Estimated by a model fitted to DFT

surrogate r²SCAN+rVV10 predicts that TiAl(101) on NbN(110) (rock salt structure) (remark: this method has passed no lab check, and failed one on pairs that react) has a separation work of 3.58 J m⁻².

surrogate r²SCAN+rVV10 gives I-4 BPO4(100) on P63mc CdS(10-10) an ideal work of separation (W_sep) of 0.47 J m⁻².

surrogate r²SCAN+rVV10 predicts that the hexagonal Pr (0001)/cubic LaAlO3 (110) interface (remark: this method failed a lab check: work of separation) has an ideal work of separation (W_sep) of 1.47 J m⁻².

surrogate r²SCAN+rVV10 predicts that P6/mmm TaB2(10-11) on Pm-3m TbZn(110) has an ideal work of separation (W_sep) of 2.89 J m⁻².

surrogate r²SCAN+rVV10 predicts that I4/mmm HfH2(101) on P63/mmc BN(0001) (remark: this method failed a lab check: work of separation) has an ideal work of separation (W_sep) of 0.34 J m⁻².

surrogate r²SCAN+rVV10 gives the cubic CaF2 (110)/cubic Li2S (110) interface an ideal work of separation (W_sep) of 1.05 J m⁻².

surrogate r²SCAN+rVV10 predicts that the TiSi2 (001) [Fddd]/trigonal AlPO4 (0001) interface (remark: this method failed a lab check: work of separation) has an ideal work of separation (W_sep) of 1.83 J m⁻².

surrogate r²SCAN+rVV10 predicts that the B2 SmRh (100)/hexagonal Nb5N6 (10-10) interface has an ideal work of separation (W_sep) of 3.96 J m⁻².

surrogate r²SCAN+rVV10 gives the cubic V3Si (100)/cubic Laves phase NdPt2 (111) interface an ideal work of separation (W_sep) of 3.72 J m⁻².

surrogate r²SCAN+rVV10 gives the cubic ZrRh3 (100)/tetragonal TiH2 (101) interface an ideal work of separation (W_sep) of 3.9 J m⁻².

surrogate r²SCAN+rVV10 predicts that the cubic YN (100)/trigonal MgAl2C2 (0001) interface has an ideal work of separation (W_sep) of 1.1 J m⁻².

surrogate r²SCAN+rVV10 predicts that the B2 TlCl (110)/monoclinic LaTaO4 (001) interface has an ideal work of separation (W_sep) of 0.95 J m⁻².

surrogate r²SCAN+rVV10 gives the cubic ZrB12 (110)/cubic YH2 (110) interface an ideal work of separation (W_sep) of 3.3 J m⁻².

surrogate r²SCAN+rVV10 predicts that the cubic CaTe (100)/rhombohedral Y6WO12 (01-12) interface has an ideal work of separation (W_sep) of 0.93 J m⁻².

surrogate r²SCAN+rVV10 gives the B2 TbZn (100)/trigonal Ge2Sb2Te5 (0001) interface (remark: this method failed a lab check: work of separation) an ideal work of separation (W_sep) of 2.28 J m⁻².

surrogate r²SCAN+rVV10 predicts that the chalcopyrite-type CuPN2 (101)/orthorhombic PbCl2 (100) interface has an ideal work of separation (W_sep) of 0.93 J m⁻².

surrogate r²SCAN+rVV10 gives the orthorhombic Ba3P4 (010)/rhombohedral LaCuO2 (01-12) interface an ideal work of separation (W_sep) of 0.74 J m⁻².

surrogate r²SCAN+rVV10 predicts that the tetragonal Mo3B2 (110)/hexagonal MoTe2 (0001) interface (remark: this method failed a lab check: work of separation) has an ideal work of separation (W_sep) of 1.67 J m⁻².

surrogate r²SCAN+rVV10 predicts that the CsCl-type TbMg (100)/monoclinic As2Te3 (001) interface (remark: this method failed a lab check: work of separation) has an ideal work of separation (W_sep) of 2.97 J m⁻².

surrogate r²SCAN+rVV10 predicts that P63/mmc Re(0001) on P-62m Pd2Si(10-10) has an ideal work of separation (W_sep) of 3.86 J m⁻².

surrogate r²SCAN+rVV10 gives the hexagonal ScAl3C3 (0001)/hexagonal perovskite Ba5Nb4O15 (0001) interface an ideal work of separation (W_sep) of 1.82 J m⁻².

surrogate r²SCAN+rVV10 gives Cmcm TiSi2(010) on P4/nmm Ba2OTe(001) (remark: this method failed a lab check: work of separation) an ideal work of separation (W_sep) of 0.91 J m⁻².

surrogate r²SCAN+rVV10 predicts that the orthorhombic CaTi2O4 (001)/cubic FeNi3 (100) interface has an ideal work of separation (W_sep) of 2.64 J m⁻².

surrogate r²SCAN+rVV10 predicts that the tetragonal Zr3Te (110)/hexagonal TiB2 (10-11) interface has an ideal work of separation (W_sep) of 4.16 J m⁻².